Machine-learning estimates, not calculations

1. 4H-SiC, complex formed by F on the Si site and vanadium on the Si site: estimated HSE06 binding energy (positive if they attract) (F_Si(+2) + vanadium_Si(+1) → F_Si–vanadium_Si(+3)) -0.09 eV
2. hafnium zirconium oxide (HfZrO₄) [Pc], Ti_Hf–Cᵢ complex, modeled as an ordered alloy: surrogate HSE06 (remark: shallow levels aren't counted) transition level below conduction band (+2/0) 2.45 eV